Approximate values from a learned model for materials that may not exist (not first-principles results)

| Formula | Symmetry | Case | Theory | Remark | Result |
|---|---|---|---|---|---|
| Ca5Nb4O15 | P-3m1 | - | ML-r2SCANh | - | low-frequency dielectric constant 73 |
| Gd2ScAlSn4O14 | C2 | - | ML-r²SCAN | - | E_form -2.68 eV atom⁻¹ |
| SrAt2 | P-3m1 | (0001) surface plane | ML-r2SCAN+rVV10 | - | ionization energy 6.66 eV |
| Al5P3Se3 | Pmm2 | - | ML-r2SCAN+rVV10 | - | shear modulus 35.5 GPa |
| Fm-3m InTe(111) on Pm-3m TaIr3(100), fit 3 | - | - | ML-r2SCAN+rVV10 | this method failed a lab check | interface separation energy 2.94 J m⁻² |
| ordered Sr0.25Ca0.75SF | P21/c | - | ML-HSE06 | - | ε_∞ 3.51 |
| amorphous Zr50Al50 oxynitride with 50% N | - | - | ML-r²SCAN | a learned potential made the glass | DC dielectric constant 19.4 |
| amorphous As17Sb5Se65Si13 | - | - | ML-r2SCAN+D3 | a learned potential made the glass | predicted E_gap (excl. tail states) 1.89 eV |
| Sc6Ge | Pbcm | (010) surface plane | ML-r²SCAN | - | E_ad of O using r²SCAN -3.88 eV |
| KRaY(BO3)2 | P-1 | - | ML-HSE06 | - | predicted band gap E_g 5.66 eV |
| Zr3Fe2Ru4Pt3 | Pm | - | ML-r²SCAN | - | E_form -0.55 eV atom⁻¹ |
| Pd5In | C2/m | (20-1) surface plane | ML-r²SCAN | - | E_vac − E_F 4.87 eV |
| TmPd4P2 | P42/mnm | - | ML-r²SCAN | - | electrical resistivity at 300 K 53 μΩ cm |
| BaMn2(PO4)2 | R-3 | - | ML-r2SCAN+U | - | predicted band gap E_g 4.43 eV |
| Tl2Ag2GeS4 | P2/c | - | ML-HSE06 | - | predicted band gap E_g 2.01 eV |
| amorphous Al0.72Y0.17Si0.11O1.555 | - | - | ML-r²SCAN | a learned potential made the glass | predicted band gap (tail states included) 4.31 eV |
| Fdd2 PdF4(110) on F-43m GaAs(110) | - | - | ML-r2SCAN+rVV10 with HSE06 band edges | - | valence band offset (PdF4 relative to GaAs) -1.82 eV |
| BaIn2Ge2 | P-3m1 | (10-12) surface plane | ML-r²SCAN | - | E_vac − E_F 3.57 eV |
| amorphous P5Se82Si13 | - | - | ML-r2SCAN+rVV10 | a learned potential made the glass | formation energy per atom -0.11 eV atom⁻¹ |
| NaSi5As2 | C2/m | - | ML-r²SCAN | - | shear modulus 25.3 GPa |
| 2L-Nb2PtS6 | - | - | ML-r2SCAN+rVV10 | this method failed a lab check | separation work 0.352 J m⁻² |
| Ba2NpSe2O7 | Pc | Np diffusion via vacancies, ion charge: 2, path: the easiest | ML-HSE06 on a learned potential's paths | - | migration energy 2.55 eV |
| Ca3Sn2S7 | Pbam | (031) surface plane, from the bulk band edges | ML-HSE06 | - | ionization energy 6.06 eV |
| amorphous Co34Ga15Te51 | - | - | ML-r2SCAN+rVV10 | a learned potential made the glass | formation energy per atom -0.09 eV atom⁻¹ |
| TiSi2O6 | C2/m | (110) surface plane | ML-r²SCAN | - | ionization energy 7.86 eV |
| Cs10Si4Te3 | R3m | (11-20) surface plane | ML-RPBE | - | RPBE-calculated nitrogen adsorption energy ΔE_N* 0.30 eV |
| Fm-3m NbN(100) on F-43m InP(110) | - | - | ML-r2SCAN+rVV10 with HSE06 band edges | this method failed a lab check | barrier height Φ_Bn 0.49 eV |
| junction between InGaAs (In content 81.25%) and CdS0.25Se0.6875Te0.0625 on a (001) InP substrate | - | - | ML-HSE06 with spin–orbit coupling | this method failed a lab check | conduction band offset (CdS0.25Se0.6875Te0.0625 relative to In0.8125Ga0.1875As) 0.15 eV |
| La2GeTe | Pmmn | - | ML-r2SCAN+rVV10 | - | E_form -1.49 eV atom⁻¹ |
| Ag(100)/CaGe2O5(10-1) interface, fit 3 | - | - | ML-r2SCAN+rVV10 with HSE06 band edges | this method failed a lab check | barrier height Φ_Bn 1.65 eV |
| Zn2Sn2AsSb3 | C2 | Sb vacancy, in the growth that favours it most | ML-r2SCAN with HSE06 band edges | further charges may be stable | energy of defect formation with the Fermi level at the gap centre 1.46 eV |
| SrSiO3 | R-3c | (0001) surface plane, from the bulk band edges | ML-HSE06 | - | ionization energy 5.56 eV |